Learned estimates of DFT results (not first-principles results):

ML-r²SCAN predicts that SnO2(116) surface (I41/amd, No. 141) has a VBM depth below vacuum of 7.51 eV.